Estimates for ideal, clean interfaces

compound, method, remark, W_sep [J m-2]
hexagonal gallium(II) sulfide (0001) on rhombohedral In₆WO₁₂(0001), ML-r2SCAN+rVV10, -, 0.34
P4132 Nb3Al2C(100) on Fm-3m Tl2PtCl6(100), ML-r2SCAN+rVV10, this method failed a lab check: work of separation, 1.44
CuZn(110) on LaInO3(010) (orthorhombic perovskite structure), ML-r2SCAN+rVV10, this method failed a lab check: a work of adhesion's change between two substrates, 2
P63/mmc Zr(0001) on P-3m1 MgAl2C2(10-11), ML-r2SCAN+rVV10, this method failed a lab check: work of separation, 2.42
orthorhombic Ir₃Si₄(100) on tetragonal Sr₃Ti₂O₇(001), ML-r2SCAN+rVV10, this method failed a lab check: work of separation, 1.22
tetragonal PdHg(111) on tetragonal CoPt(001), ML-r2SCAN+rVV10, -, 3.23
CsCl-type VTc(110) on hexagonal Ti₂AlC(0001), ML-r2SCAN+rVV10, -, 5.18
full-Heusler Co₂FeAl(111) on tetragonal BaNb₄O₆(001), ML-r2SCAN+rVV10, -, 2.18
aluminum(111)/N-terminated ditantalum nitride (112̄1) interface, ML-r2SCAN+rVV10, "this method has passed no lab check, and failed one on pairs that react", 1.9
tetragonal CuAu(110) on monoclinic zirconium trisulfide (001), ML-r2SCAN+rVV10, this method failed a lab check: work of separation, 0.62
hexagonal close-packed osmium(0001) on orthorhombic scandium monogermanide (010), ML-r2SCAN+rVV10, -, 3.35
Im-3m Nb(110) on R3m InSe(0001), ML-r2SCAN+rVV10, this method failed a lab check: work of separation, 1.97
tetragonal Hf₃Si₂(110) on orthorhombic V₆Si₅(010), ML-r2SCAN+rVV10, -, 4.44
orthorhombic zirconium digermanide (010) on hexagonal molybdenum monocarbide (101̄0), ML-r2SCAN+rVV10, -, 3.64
NaCl-type holmium monosulfide (100) on cubic trimolybdenum silicide (100), ML-r2SCAN+rVV10, -, 2.09
Pm-3m LaPd3(111) on F-43m BN(111)B, ML-r2SCAN+rVV10, this method failed a lab check: work of separation, 2.86
CsCl-type ErMg(100) on cubic antiperovskite Sr₃BiN(100), ML-r2SCAN+rVV10, this method failed a lab check: work of separation, 1.33
Fd-3m LuIr2(100) on Pm-3n Nb3Ge(110), ML-r2SCAN+rVV10, -, 5.36
body-centered cubic molybdenum(110) on tetragonal silver indium selenide (101), ML-r2SCAN+rVV10, this method failed a lab check: work of separation, 2.44
iridium(111)/lanthanum oxyorthosilicate (100) interface, ML-r2SCAN+rVV10, this method failed a lab check: a work of adhesion's change between two substrates, 1.09
hexagonal niobium nitride (101̄0) on hexagonal Hf₃Al₃C₅(0001), ML-r2SCAN+rVV10, -, 3.51
cubic boron arsenide (110) on trirutile-type magnesium bismuthate (100), ML-r2SCAN+rVV10, -, 3.97
cubic Laves phase YRh₂(110) on orthorhombic gadolinium aluminate (100), ML-r2SCAN+rVV10, this method failed a lab check: work of separation, 2.05
B2 NdCd(110) on trigonal silica(101̄0), ML-r2SCAN+rVV10, this method failed a lab check: work of separation, 2.82